Surrogate-model predictions

- ZrO2 (P21/c), Se migration by the vacancy mechanism, monoclinic, on O's site, paired with a vacancy of O, charge -2: ML-estimated DFT-r2SCAN migration barrier 3.06 eV
- orthorhombic YF3 (Pnma), La diffusing interstitially, charge state +3: ML-predicted DFT-HSE06 migration barrier 1.97 eV
- monoclinic Ga2O3, P-O pair (P_{O}–O_{i}): ML-predicted DFT-HSE06 binding energy of the complex for P_{O}′ + O_{i}^{×} → (P_{O}–O_{i})′ (positive means attraction) 1.11 eV
- 4H-SiC (P63mc), Te on Si's site next to interstitial F: ML-DFT-HSE06 binding energy of the complex for Fermi level at the valence band maximum (positive means attraction) -0.67 eV
- quartz-type GeO2, Ti-Cr pair (Ti_{Ge}–Cr_{i}): surrogate DFT-HSE06 (remark: shallow levels aren't counted) transition level ε(+1/0) measured from the VBM 4.05 eV
- MgO, S-Te pair (S_{O}–Te_{O}): ML-DFT-HSE06 (remark: shallow levels aren't counted) transition level ε(+4/+3) measured from the VBM 0.4 eV
- cubic In2O3, pair made of a Ge atom occupying an In lattice site and a vanadium interstitial: surrogate DFT-HSE06 (remark: shallow levels aren't counted) transition level ε(+4/+3) measured down from the CBM 0.9 eV
- beta-Si3N4, Br-Mg pair (Br_{N}–Mg_{Si}): estimated DFT-HSE06 (remark: shallow levels aren't counted) transition level ε(+2/+1) measured from the VBM 0.15 eV
- CaF2 (Fm-3m), As on Ca's site next to Si on Ca's site: ML-DFT-HSE06 (remark: shallow levels aren't counted) transition level ε(-3/-5) measured down from the CBM 0.29 eV
- ZnO, Li-Ni pair (Li_{Zn}–Ni_{i}): estimated DFT-HSE06 binding energy of the complex for Fermi level at the conduction band minimum (positive means attraction) 0.87 eV
- alpha-Al2O3 (R-3c), pair made of a La atom occupying an Al lattice site and a vanadium interstitial: estimated DFT-HSE06 (remark: shallow levels aren't counted) transition level ε(-1/-2) measured from the VBM 8.02 eV
- HfZrO4 (Pc), N on O's site next to Re on Hf's site, an ordered alloy: surrogate DFT-HSE06 binding energy of the complex for N_{O}′ + Re_{Hf}^{•} → (N_{O}–Re_{Hf})^{×} (positive means attraction) 0.64 eV